Estimates, from a fitted model

# ML-estimated energy gap [electronvolts]; ML-estimated thermal conductivity [W/(m K)]
TiAgS2 = 0.70, 0.93
CsPbI1.94Cl1.06 = 2.01, 0.274
Ba3Ta2Br3F13 = 4.82, 0.97
Rb2P2MnO6 = 5.07, 1.62
In5S6 = 0.80, 1.06
Tl1.98Na0.02HgSiTe4 = 0.75, 0.368
Ga2NiMnO6 = 1.84, 3.70
Rb2SrSiTe4 (R3c, rhombohedral) = 2.04, 0.59
CdSn2S5 = 1.99, 1.62
NaDySe2 = 3.04, 2.61
C5H4Cl0.03F0.97O = 3.26, 2.47
Ni2Sb7HO14 = 2.65, 1.70
K2Dy2Hf2.25Ti0.75O10 = 3.77, 1.70
YAlNi2P2O10 = 4.63, 3.53
B4CaO7 = 9.85, 12.0
Li0.48Cu0.12Sn2As2 = 0.64, 3.92
CsZnAsO3 = 4.15, 1.15
Hg4BiP3Se7 = 1.35, 0.60
AgInGeSe4 = 1.69, 0.80
Eu2CoMn0.98B0.02O6 = 1.27, 2.89
Ni2Mg0.25Ba0.75MoO6 = 2.10, 2.93
SrAg2SiSe3S = 1.73, 0.449
Cs3P0.09V0.91W3O13 = 2.75, 1.11
Ba0.5Nb0.15Ta0.85O3 = 3.62, 1.75
Ga7Sb3P4 = 1.47, 11.6
LiZn3Sn2S6 = 2.15, 1.10
FeMn3V7.6Ge0.4O16 = 1.42, 4.84
Er0.92Ga3Ge0.08S6 = 2.90, 1.23
Tl3PS3 = 2.02, 0.451
KAsSe2O7 = 4.57, 1.91
K2EuSnSe4 = 1.91, 0.90
Sr0.32Pb0.68Se = 1.20, 0.91